# Approximate values from a learned model for real and hypothetical materials

We ran ML-r²SCAN on RbPdH3 (space group I4/mmm) and found that its mh* (ab plane) is 1.22 m_0.